Machine-learning estimates, not calculations

formula, functional, remark, work of separation W_sep [J/m2]
Pt2Ge(10-11) (P-62m)/RuAl2(111) (Fddd) interface, ML-predicted r2SCAN+rVV10, this method failed a lab check: work of separation, 3.6
CaAg(001) (Cmcm)/Co2AlSi2(0001) (P-3m1) interface, ML-predicted r2SCAN+rVV10, -, 2.3
Th(100) (Fm-3m)/NaCl(100) (Fm-3m) interface, ML-predicted r2SCAN+rVV10, this method failed a lab check: work of separation, 0.3
P63/mmc V2AlC(10-10) on I4/mmm SrGa4(101), ML-predicted r2SCAN+rVV10, -, 1.8
P21 Te2O5(001) on C2/c Nb2O5(100), ML-predicted r2SCAN+rVV10, -, 1.1
In(001) (I4/mmm)/SrN2O6(100) (Pa-3) interface, ML-predicted r2SCAN+rVV10, this method failed a lab check: work of separation, 0.3
Pm-3n Mo3Si(100) on Pnma Ca2SiO4(100), ML-predicted r2SCAN+rVV10, this method failed a lab check: work of separation, 1.5
FeAl6(111) (Cmcm)/SrSe(100) (Fm-3m) interface, ML-predicted r2SCAN+rVV10, this method failed a lab check: work of separation, 0.6
Ti2AlC(0001) (P63/mmc)/Pr2O2Te(103) (I4/mmm) interface, ML-predicted r2SCAN+rVV10, this method failed a lab check: work of separation, 2.1
NdTe(100) (Fm-3m)/Ag2F(01-11) (P-3m1) interface, ML-predicted r2SCAN+rVV10, -, 1.7
PbSe(100) (Fm-3m)/InGaSb2(112) (P-4m2) [zincblende (110)] interface, ML-predicted r2SCAN+rVV10, -, 0.4
C2/m Ga2O3(100) on Cmcm BaZnOS(010), ML-predicted r2SCAN+rVV10, -, 0.4
R-3m BaNiF6(11-20) on Pnnm RuSb2(010), ML-predicted r2SCAN+rVV10, -, 1.3
MoP(10-10) (P-6m2)/PdCu3(100) (Pm-3m) interface, ML-predicted r2SCAN+rVV10, -, 3.3
W(100) (Pm-3n)/PdGa(100) (P213) interface, ML-predicted r2SCAN+rVV10, -, 4.2
Pm-3m YPt3(100) on Fm-3m Cu(111), ML-predicted r2SCAN+rVV10, -, 3.7
CuAu(001) (P4/mmm)/InGaAs2(100) (P-4m2) [zincblende (110)] interface, ML-predicted r2SCAN+rVV10, this method failed a lab check: work of separation, 2
Pm-3m Pd3Sn(110) on Fm-3m CaSe(100), ML-predicted r2SCAN+rVV10, this method failed a lab check: work of separation, 1.4
PbI2(0001) (P63mc)/AgLaOS(001) (P4/nmm) interface, ML-predicted r2SCAN+rVV10, -, 0.5
HoRh(111) (Pm-3m)/YPd3(111) (Pm-3m) interface, ML-predicted r2SCAN+rVV10, -, 3.1
R-3m Sb(0001) on Pm-3m LaB6(111), ML-predicted r2SCAN+rVV10, -, 0.6
Pna21 ZnSiN2(010) on I4/mmm SrO2(001), ML-predicted r2SCAN+rVV10, -, 1.7
Na(110) (Im-3m)/V6Si5(011) (Ibam) interface, ML-predicted r2SCAN+rVV10, -, 1.2
BaNbO3(100) (Pm-3m)/FeF2(110) (P42/mnm) interface, ML-predicted r2SCAN+rVV10, this method failed a lab check: work of separation, 1.4
Ce(111) on V2C(110) (ζ-Fe2N structure), ML-predicted r2SCAN+rVV10, "this method has passed no lab check, and failed one on pairs that react", 3.3
MgPd(111) (Pm-3m)/CsAgO(110) (I4/m) interface, ML-predicted r2SCAN+rVV10, this method failed a lab check: work of separation, 1
Nb2AlC(0001) (P63/mmc)/Ta(100) (Im-3m) interface, ML-predicted r2SCAN+rVV10, -, 4.3
Cd(10-11) (P63/mmc)/Ni2Si(101) (Pnma) interface, ML-predicted r2SCAN+rVV10, -, 2.4
HfO2(100) (P42/nmc)/ScF3(110) (Pm-3m) interface, ML-predicted r2SCAN+rVV10, -, 1.5
Sr2Nb5O9(001) (P4/mmm)/In(001) (I4/mmm) interface, ML-predicted r2SCAN+rVV10, -, 0.9
CdP2(100) (Pna21)/Lu2WO6(101) (P2/c) interface, ML-predicted r2SCAN+rVV10, -, 0.8
Y3Ge5(001) (Fdd2)/YPd3(100) (Pm-3m) interface, ML-predicted r2SCAN+rVV10, -, 3.9